# Values estimated by a neural network for real and hypothetical materials

InGa2P3 in Cc, monoclinic, P self-interstitial by ML-hybrid DFT (HSE06) (remark: further charges may be stable) => transition level above valence band (+1/0) 0.89 eV
Sn2GeF6 in P-1, triclinic, F vacancy by ML-r2SCAN with HSE06 band edges (remark: further charges may be stable) => transition level above valence band (+1/0) 2.71 eV
La3ONSe2 in C2/m, monoclinic, Se-on-N antisite by ML-r2SCAN with HSE06 band edges (remark: further charges may be stable) => transition level above valence band (+1/0) 2.71 eV
WO3 in P-1, triclinic, interstitial Cu by ML-r2SCAN with HSE06 band edges (remark: further charges may be stable) => transition level above valence band (+1/0) 2.94 eV
PbCdF4 in P4/mmm, tetragonal, F vacancy by ML-r2SCAN with HSE06 band edges (remark: further charges may be stable) => transition level above valence band (+1/0) 3.77 eV
β-NaFeO2-type MgSnN2, Er dopant on a Mg site by ML-hybrid DFT (HSE06) (remark: further charges may be stable; 4f levels left out) => transition level above valence band (+1/0) 2.27 eV
CuZn2InS4 in I-42m, tetragonal, Gd dopant on a Zn site by ML-r2SCAN with HSE06 band edges (remark: further charges may be stable; 4f levels left out) => transition level above valence band (+1/0) 2.00 eV
Cu2MgSnTe4 in I-42m, tetragonal, Tm dopant on a Cu site by ML-r2SCAN+rVV10 with HSE06 band edges (remark: further charges may be stable; 4f levels left out) => transition level above valence band (+1/0) 0.70 eV
Cs4TiO4 in P-1, triclinic, O vacancy by ML-hybrid DFT (HSE06) (remark: further charges may be stable) => transition level above valence band (+1/0) 3.11 eV
AlSiSe3 in P-31m, Sb on Se's site by ML-hybrid DFT (HSE06) (remark: further charges may be stable) => transition level above valence band (+1/0) 1.11 eV
HfZrO4 in P-1, F on O's site by ML-hybrid DFT (HSE06) (remark: further charges may be stable) => transition level above valence band (+1/0) 5.03 eV
SrCuAlTe3 in P2_1/m, monoclinic, Cu self-interstitial by ML-r2SCAN+rVV10 with HSE06 band edges (remark: further charges may be stable) => transition level above valence band (+1/0) 0.88 eV